aragonite-type LaBO3, (011)-oriented surface by ML-r²SCAN → surface formation energy 0.87 J m-2
Ti2MnAu2 (space group I4/mmm), (105)-oriented surface by ML-r²SCAN → surface formation energy 1.53 J m-2
ZrNbFe4 (space group P-3m1), (10-13)-oriented surface by ML-r²SCAN → surface formation energy 2.54 J m-2
RhIrB2 (space group C2/m), (001)-oriented surface by ML-r²SCAN → surface formation energy 1.86 J m-2